hafnium aluminum zirconium oxide glass (Al/(Hf+Al+Zr) = 0.26, Zr/(Hf+Al+Zr) = 0.18)
functional: ML-r2SCAN+rVV10
remark: a learned potential made the glass
density (d): 7.47 g/cm³

S-Sb-Se-W glass (32 at.% Sb, 13 at.% Se and 6 at.% W, balance S)
functional: ML-r2SCAN+rVV10
remark: a learned potential made the glass
density (d): 4.32 g/cm³

amorphous Si63B37 oxynitride with 45% N
functional: ML-r2SCAN+rVV10
remark: a learned potential made the glass
density (d): 2.37 g/cm³

Te-S-Bi glass (24 at.% S and 10 at.% Bi, balance Te)
functional: ML-r2SCAN+rVV10
remark: a learned potential made the glass
density (d): 5.31 g/cm³

Si-Zr-O glass (cation ratio Si:Zr = 74:26)
functional: ML-r2SCAN+rVV10
remark: a learned potential made the glass
density (d): 2.91 g/cm³

Se-As-Sb glass (23 at.% As and 14 at.% Sb, balance Se)
functional: ML-r2SCAN+rVV10
remark: a learned potential made the glass
density (d): 4.71 g/cm³

tin zinc boron oxide glass (Zn/(Sn+Zn+B) = 0.27, B/(Sn+Zn+B) = 0.09)
functional: ML-r2SCAN+rVV10
remark: a learned potential made the glass
density (d): 6.13 g/cm³

tantalum bismuth titanium oxide glass (Bi/(Ta+Bi+Ti) = 0.36, Ti/(Ta+Bi+Ti) = 0.11)
functional: ML-r2SCAN+rVV10
remark: a learned potential made the glass
density (d): 7.85 g/cm³

amorphous Te78Si12Nb10 oxide
functional: ML-r2SCAN+rVV10
remark: a learned potential made the glass
density (d): 5.17 g/cm³

titanium gallium oxide glass (Ti0.84Ga0.16O1.92)
functional: ML-r2SCAN+rVV10
remark: a learned potential made the glass
density (d): 4.08 g/cm³

SiBON glass (31.4 at.% Si, 11 at.% B, 13.8 at.% O and 43.7 at.% N)
functional: ML-r2SCAN+rVV10
remark: a learned potential made the glass
density (d): 2.75 g/cm³

zirconium niobium barium oxide glass (Zr0.79Nb0.19Ba0.02O2.075)
functional: ML-r2SCAN+rVV10
remark: a learned potential made the glass
density (d): 5.37 g/cm³

zinc silicon oxide glass (Zn0.88Si0.12O1.12)
functional: ML-r2SCAN+rVV10
remark: a learned potential made the glass
density (d): 5.06 g/cm³

hafnium niobium silicon oxide glass (Nb/(Hf+Nb+Si) = 0.17, Si/(Hf+Nb+Si) = 0.11)
functional: ML-r2SCAN+rVV10
remark: a learned potential made the glass
density (d): 7.73 g/cm³

lanthanum tantalum oxide glass (Ta/(La+Ta) = 0.44)
functional: ML-r2SCAN+rVV10
remark: a learned potential made the glass
density (d): 7.15 g/cm³

hafnium aluminum tellurium oxide glass (Hf0.97Al0.02Te0.01O1.99)
functional: ML-r2SCAN+rVV10
remark: a learned potential made the glass
density (d): 9.41 g/cm³

lanthanum zirconium hafnium oxide glass (Zr/(La+Zr+Hf) = 0.18, Hf/(La+Zr+Hf) = 0.17)
functional: ML-r2SCAN+rVV10
remark: a learned potential made the glass
density (d): 6.62 g/cm³

hafnium silicon tantalum oxide glass (Si/(Hf+Si+Ta) = 0.28, Ta/(Hf+Si+Ta) = 0.13)
functional: ML-r2SCAN+rVV10
remark: a learned potential made the glass
density (d): 7.09 g/cm³

indium strontium oxide glass (In0.77Sr0.23O1.385)
functional: ML-r2SCAN+rVV10
remark: a learned potential made the glass
density (d): 6.26 g/cm³

silicon zinc oxide glass (Si0.97Zn0.03O1.97)
functional: ML-r2SCAN+rVV10
remark: a learned potential made the glass
density (d): 2.25 g/cm³

HfAlON glass (23.9 at.% Hf, 15.3 at.% Al, 40.7 at.% O and 20.1 at.% N)
functional: ML-r2SCAN+rVV10
remark: a learned potential made the glass
density (d): 7.77 g/cm³

BaZrON glass (30.5 at.% Ba, 13.7 at.% Zr, 51.3 at.% O and 4.5 at.% N)
functional: ML-r2SCAN+rVV10
remark: a learned potential made the glass
density (d): 5.35 g/cm³

amorphous Fe77La23 oxide
functional: ML-r2SCAN+rVV10
remark: a learned potential made the glass
density (d): 5.59 g/cm³

amorphous Hf60Si18Al16Pb6 oxide
functional: ML-r2SCAN+rVV10
remark: a learned potential made the glass
density (d): 7.27 g/cm³

amorphous In60Al18B14Ti8 oxide
functional: ML-r2SCAN+rVV10
remark: a learned potential made the glass
density (d): 5.56 g/cm³

S-In glass (37 at.% In, balance S)
functional: ML-r2SCAN+rVV10
remark: a learned potential made the glass
density (d): 4.44 g/cm³

amorphous Sn56Ta35Zn9 oxide
functional: ML-r2SCAN+rVV10
remark: a learned potential made the glass
density (d): 7.06 g/cm³

amorphous Ta42Al32Zr26 oxide
functional: ML-r2SCAN+rVV10
remark: a learned potential made the glass
density (d): 6.12 g/cm³

SiAlCaON glass (20.4 at.% Si, 13.2 at.% Al, 6.4 at.% Ca, 46.2 at.% O and 13.8 at.% N)
functional: ML-r2SCAN+rVV10
remark: a learned potential made the glass
density (d): 2.80 g/cm³

Ge-Te-Si-Se glass (27 at.% Te, 13 at.% Si and 13 at.% Se, balance Ge)
functional: ML-r2SCAN+rVV10
remark: a learned potential made the glass
density (d): 4.90 g/cm³

S-Ge-Te glass (33 at.% Ge and 18 at.% Te, balance S)
functional: ML-r2SCAN+rVV10
remark: a learned potential made the glass
density (d): 3.54 g/cm³

aluminum hafnium lanthanum oxide glass (Hf/(Al+Hf+La) = 0.2, La/(Al+Hf+La) = 0.18)
functional: ML-r2SCAN+rVV10
remark: a learned potential made the glass
density (d): 5.31 g/cm³